rhombohedral Mg$_2$PtIn$_9$ in R-3m by ML-r²SCAN => imaginary permittivity ε″ at 633 nm 25
monoclinic BaY$_3$Pd$_2$Pt$_3$ in P2/c by ML-r²SCAN => imaginary permittivity ε″ at 633 nm 15
tetragonal Ca$_2$RuZnC in P4/mmm by ML-r²SCAN => imaginary permittivity ε″ at 633 nm 12
tetragonal Ge$_2$RhZn in P4/mmm by ML-r²SCAN => imaginary permittivity ε″ at 633 nm 23
Ti6N4As in Cmcm by ML-r²SCAN => imaginary permittivity ε″ at 633 nm 19
hexagonal LiAu$_2$Sb in P6$_3$/mmc by ML-r²SCAN => imaginary permittivity ε″ at 633 nm 22
trigonal ScMnAl$_{12}$Pd$_8$Pt$_{10}$ in P3m1 by ML-r²SCAN => imaginary permittivity ε″ at 633 nm 14
orthorhombic TiZn$_6$Al in Cmmm by ML-r²SCAN => imaginary permittivity ε″ at 633 nm 34
tetragonal Mg$_2$Hf$_4$GaSn in P4/mmm by ML-r²SCAN => imaginary permittivity ε″ at 633 nm 20
NbV4C2 in C2/m by ML-r²SCAN => imaginary permittivity ε″ at 633 nm 25
rhombohedral Sc$_3$ZrN in R3m by ML-r²SCAN => imaginary permittivity ε″ at 633 nm 14
rhombohedral Hf$_6$Mg$_2$Al$_5$Ga$_3$Rh$_8$ in R-3m by ML-r²SCAN => imaginary permittivity ε″ at 633 nm 18